At the ML-r2SCAN+rVV10 level, the Al-terminated Ti$_{3}$AlC$_{2}$(0001) (312 MAX type)–Al(001) interface (remark: this method failed a lab check) shows an ideal work of separation of 2.3 J/m^2.

According to ML-HSE06, a Sb-on-Si antisite (Sb$_\text{Si}$) in Al$_{3}$GaSi$_{6}$Sb$_{4}$ in Pca2$_{1}$ (remark: further charges may be stable) has a transition level ε(0/1−) measured from the VBM of 1.1 eV.

At the ML-HSE06 + spin-orbit coupling level, the In$_{0.25}$Al$_{0.625}$Ga$_{0.125}$Sb/In$_{0.625}$Ga$_{0.375}$As$_{0.5625}$Sb$_{0.4375}$ heterojunction, strained to GaSb (001) (remark: this method failed a lab check) shows a barrier height for holes going from In$_{0.25}$Al$_{0.625}$Ga$_{0.125}$Sb to In$_{0.625}$Ga$_{0.375}$As$_{0.5625}$Sb$_{0.4375}$ of 0.1 eV.

According to ML-r2SCAN+rVV10 with HSE06 band edges, the 1L MoSi$_{2}$N$_{4}$/Ti$_{3}$C$_{2}$Cl$_{2}$ interface (remark: this method failed a lab check) has a φ$_{Bn}$ of 1.2 eV.

According to ML-DD-RSH-CAM, N substituting for O (N$_\text{O}$) in C$_{15}$H$_{13}$ClF$_{2}$O$_{2}$Mg in P$\bar{1}$ (remark: further charges may be stable) has a transition level ε(0/1−) measured from the VBM of 3.7 eV.

According to ML-r2SCAN+rVV10, a neutral Ag vacancy (V$_\text{Ag}$) in TlAgCd$_{2}$Se$_{4}$ (thallium silver cadmium selenide) in Pmn2$_{1}$ (Ag-rich) has a defect formation energy of 1.0 eV.

At the ML-r2SCAN+rVV10 level, Ba$_{8}$AsP$_{3}$Cl$_{4}$ in R$\bar{3}$m shows an electron effective mass m* of 0.5 m_0.

At the ML-r2SCAN+rVV10 level, the 1L MoSSe (S side down)/ZrSiS interface shows an ideal work of separation (unrelaxed) of 0.3 J/m^2.

According to ML-r2SCAN, a (102) slab of Ti$_{4}$Mn$_{8}$Zn$_{3}$Pd$_{6}$ intermetallic in P1 has a work function Φ of 4.1 eV.

According to ML-r2SCAN, the Pt host with C solute at T = 800 K has a segregation free energy at grain boundaries (ΔF$_{seg}$) of -0.3 eV.

At the ML-r2SCAN level, the (01-13) surface of Ir9O2Sc4 in P-3c1 shows a work function Φ of 4.3 eV.

According to ML-r2SCAN, a (001) slab of GaZrIr intermetallic in I4/mmm has a surface energy per unit area of 1.3 J/m^2.